Estimates for ideal, clean interfaces

ZrN(110) with a Ca(111) overlayer
functional: surrogate r2SCAN+rVV10
remark: this method has passed no lab check, and failed one on pairs that react
work of separation: 2.45 J/m²

Ti4O5(100) (I4/m) grown on ThOSe(001) (P4/nmm)
functional: surrogate r2SCAN+rVV10
remark: this method failed a lab check: work of separation
work of separation: 1.11 J/m²

Pm-3m TbHg(100) on Fd-3m Si(100)
functional: surrogate r2SCAN+rVV10
remark: this method failed a lab check: work of separation
work of separation: 3.22 J/m²

P6/mmm ZrB2(10-11) on Pm-3m ZrRu(100)
functional: surrogate r2SCAN+rVV10
work of separation: 4.43 J/m²

TiRu(111) (Pm-3m) grown on MgS(100) (Fm-3m)
functional: surrogate r2SCAN+rVV10
remark: this method failed a lab check: work of separation
work of separation: 1.91 J/m²

Fm-3m Li2Te(110) on Pn-3m Ag2O(110)
functional: surrogate r2SCAN+rVV10
work of separation: 1.21 J/m²

MgAg(100) (Pm-3m) grown on AgScO2(01-12) (R-3m)
functional: surrogate r2SCAN+rVV10
remark: this method failed a lab check: work of separation
work of separation: 1.73 J/m²

MgAg(110) (Pm-3m) grown on CdS(110) (F-43m)
functional: surrogate r2SCAN+rVV10
remark: this method failed a lab check: work of separation
work of separation: 1.15 J/m²

P6/mmm NdGa2(0001) on Ibam SiSe2(100)
functional: surrogate r2SCAN+rVV10
remark: this method failed a lab check: work of separation
work of separation: 1.62 J/m²

P63/mmc NiSb(0001) on P4/mmm MnIr(112)
functional: surrogate r2SCAN+rVV10
work of separation: 3.67 J/m²

Ti6Ge5(011) (Ibam) grown on Sc5Ge3(10-11) (P63/mcm)
functional: surrogate r2SCAN+rVV10
work of separation: 2.73 J/m²

ZrH2(101) (I4/mmm) grown on IrO2(101) (P42/mnm)
functional: surrogate r2SCAN+rVV10
work of separation: 4.19 J/m²

Pm-3m YbPd(110) on P63/mmc Sc2O2S(0001)
functional: surrogate r2SCAN+rVV10
remark: this method failed a lab check: work of separation
work of separation: 1.04 J/m²

LaCd(110) (Pm-3m) grown on CaHCl(001) (P4/nmm)
functional: surrogate r2SCAN+rVV10
remark: this method failed a lab check: work of separation
work of separation: 0.45 J/m²

I41md NbP(103) on R-3c LaCuO3(01-12)
functional: surrogate r2SCAN+rVV10
work of separation: 3.39 J/m²

Fm-3m TiC(100) on Pnma Ir3Si4(100)
functional: surrogate r2SCAN+rVV10
work of separation: 3.16 J/m²

P63/mmc Cr2AlC(0001) on Fm-3m PtIn2(110)
functional: surrogate r2SCAN+rVV10
work of separation: 3.27 J/m²

Cmcm SnSe(010) on Fm-3m SrO(100)
functional: surrogate r2SCAN+rVV10
work of separation: 0.44 J/m²

V5Si3(110) (I4/mcm) grown on YNi2(111) (Fd-3m)
functional: surrogate r2SCAN+rVV10
work of separation: 3.58 J/m²

TaRu(101) (P4/mmm) grown on CdTe(111)A (F-43m)
functional: surrogate r2SCAN+rVV10
remark: this method failed a lab check: work of separation
work of separation: 1.64 J/m²

In(101) (I4/mmm) grown on AgCu2PS4(110) (Pmn21)
functional: surrogate r2SCAN+rVV10
remark: this method failed a lab check: work of separation
work of separation: 0.51 J/m²

Pt(100) (Fm-3m) grown on NdGa2(10-11) (P6/mmm)
functional: surrogate r2SCAN+rVV10
work of separation: 4.42 J/m²

LuS(100) (Fm-3m) grown on Cd(10-11) (P63/mmc)
functional: surrogate r2SCAN+rVV10
work of separation: 1.22 J/m²

VTc(100) (Pm-3m) grown on Ir2P(100) (Fm-3m)
functional: surrogate r2SCAN+rVV10
work of separation: 6.04 J/m²